Crystal & Symmetry & Method & Result \\
\hline
S solute in W at 700 K & - & ML-r2SCAN & ΔG_seg (bulk → GB) -2.9 eV \\
monoclinic GaC4N2H4I3 & C2/c, #15 & ML-HSE06 & high-frequency relative permittivity 3.3 \\